These calculated values have been blurred a little, so none is exact.

As for the Sn_Si–B_Si pair in α-quartz SiO2, the metastable (-1/-2) level relative to the valence band maximum with approximate HSE06 hybrid DFT comes out at 6.56 eV.
Estimated metastable (0/-1) level relative to the valence band maximum for Ga on Si's site next to interstitial Cu in alpha-quartz SiO2 (P3221) (approximate HSE06 hybrid DFT): 7.4 eV.
If you need the metastable (-1/-2) level relative to the valence band maximum for F on O's site next to a vacancy of Hf in HfSiO4 (I41/amd), approximate r2SCAN meta-GGA gives about 0.5 eV.
In the case of the Si_N–C_N pair in beta-Si3N4 (P6_3/m, #176) (remark: the host may rearrange around C_N–Si_N(+2)), the metastable (+2/+1) level relative to the valence band maximum from approximate PBE0 is about 1.18 eV.
The approximate HSE06 hybrid DFT data give the metastable (-1/-2) level relative to the valence band maximum for the v_Ga–S_O pair in β-Ga2O3 (remark: S_O–v_Ga can rearrange into a lower defect) as about 3.4 eV.
Modelling Al on Zr's site next to Mg on Zr's site in monoclinic ZrO2 (P21/c) with approximate HSE06 hybrid DFT, one finds that the metastable (-2/-3) level relative to the valence band maximum is 1.52 eV.
Approximate HSE06 hybrid DFT puts the metastable (+5/+4) level relative to the valence band maximum for the v_O–C_O pair in monoclinic HfO2 at about 2.2 eV.
For the H_i–W_Hf pair in HfZrO4 (Pc, #7, ordered alloy structure) (remark: some electrons of W_Hf–H_i(-5) may be the host's own; W_Hf–H_i(-5) may not be converged; the host may rearrange around W_Hf–H_i(-5)), we find the approximate r2SCAN meta-GGA metastable (-4/-5) level relative to the valence band maximum to be 3.8 eV.
Going by approximate r2SCAN meta-GGA, the metastable (0/-1) level relative to the valence band maximum for the O_i–Ti_Hf pair in o-HfO2 (Pca2_1, #29) should be about 1.5 eV.
In this work, the metastable (-1/-2) level relative to the valence band maximum for the v_O–S_O pair in monoclinic HfO2 (P2_1/c, #14) (remark: a level of S_O–v_O may be missing) at the approximate HSE06 hybrid DFT level is 5.44 eV.
The value we adopt for the approximate HSE06 hybrid DFT metastable (+2/+1) level relative to the valence band maximum of the Si_Zr–N_O pair in monoclinic ZrO2 (P2_1/c, #14) is about 2.25 eV.
Q: What is the approximate HSE06 hybrid DFT metastable (+1/0) level relative to the valence band maximum for P on In's site next to P on In's site in zinc-blende InP (F-43m)? A: 1.50 eV.
The approximate r2SCAN meta-GGA value of the metastable (+2/+1) level relative to the valence band maximum for the Hf_Y–F_O pair in C-type Y2O3 is 4.20 eV.
Q: What is the approximate HSE06 hybrid DFT metastable (+1/0) level relative to the valence band maximum for Si on Y's site in cubic Y2O3 (Ia-3)? A: about 4.92 eV.
The approximate HSE06 hybrid DFT value of the metastable (-2/-3) level relative to the valence band maximum for the Si_Al–C_O pair in α-Al2O3 (R-3c, #167) is about 6.89 eV.
Note on O_i in HfO2 (Pca2_1, #29): metastable (0/-1) level relative to the valence band maximum with approximate r2SCAN meta-GGA is about 2.19 eV.
With exchange and correlation described by approximate HSE06 hybrid DFT, the metastable (-2/-3) level relative to the valence band maximum for Ti on Hf's site next to a vacancy of O in HfO2 (Pca21) is 5.75 eV.
